These calculated values have been blurred a little, so none is exact.

For the Si₀.₇₅Ge₀.₂₅/Si(110) interface containing Cl interstitials (1.19×10¹⁴ per cm²) (remark: the alloy is an ordered stand-in), the approximate HSE06 hybrid DFT E_seg (from bulk Si) is about -0.14 eV.
The approximate r2SCAN with HSE06 band edges number for the E_c − E_F at the interface of the α-Ga₂O₃(0001)/YIr interface (remark: this method failed its lab check) is 0.61 eV.
The value we adopt for the approximate HSE06 + spin-orbit coupling valence band offset (InAs₀.₃₁₂₅P₀.₆₈₇₅ relative to Zn₀.₈₁₂₅Mg₀.₁₈₇₅Se₀.₄₃₇₅Te₀.₅₆₂₅) of InP₀.₆₈₇₅As₀.₃₁₂₅/Zn₀.₈₁₂₅Mg₀.₁₈₇₅Se₀.₄₃₇₅Te₀.₅₆₂₅ on InP(110) is 0.0 eV.
The approximate r2SCAN meta-GGA solute energy difference (germanium interior minus silicon interior) for substitutional P on Ge or Si sites at the Ge/Si(110) interface (1.59×10¹⁴ per cm²) is 0.12 eV.
When the ZnO(0001)/Sn₄As₃ interface (remark: this method failed its lab check) is treated with approximate r2SCAN with HSE06 band edges, the E_c − E_F at the interface is about -0.38 eV.
Estimated E_c − E_F at the interface for a Mg(0001) contact to single-layer InSe (remark: the sheet didn't stay whole; this method failed a lab check: a barrier's change between two contacts, against spectra) (approximate r2SCAN+rVV10 with HSE06 band edges): about 0.0 eV.
In this work, the band offset shift (Al₀.₂₅Ga₀.₇₅N − GaN) for Sc in place of Al or Ga at the interface of Al0.25Ga0.75N on GaN(0001) (0.95×10¹⁴ per cm²) at the approximate r2SCAN meta-GGA level is 0.00 eV.
Property: conduction band offset (Hg₀.₂₅Zn₀.₂₅Cd₀.₅S relative to Al₀.₈₁₂₅Ga₀.₁₈₇₅As₀.₃₁₂₅P₀.₆₈₇₅); system: Al₀.₈₁₂₅Ga₀.₁₈₇₅As₀.₃₁₂₅P₀.₆₈₇₅/Hg₀.₂₅Zn₀.₂₅Cd₀.₅S on Ge(110) (remark: this method failed a lab check: barrier for electrons); approximate HSE06 + spin-orbit coupling value: -0.63 eV.
For P replacing N at the interface between In₀.₂₅Ga₀.₇₅N and the GaN(0001) substrate (0.71×10¹⁴ per cm²), we find the approximate r2SCAN meta-GGA E_seg (relative to bulk In₀.₂₅Ga₀.₇₅N) to be -0.02 eV.
